Machine-learning estimates, not calculations

Calculations on F-43m InP(111)A on P-3m1 Ac2O3(0001) with surrogate r2SCAN+rVV10 yield a work of separation of 1.2 J m⁻². With surrogate r2SCAN+rVV10, we obtain for a SrHg (100)/Sn (100) stack a work of separation of 1.52 J m⁻².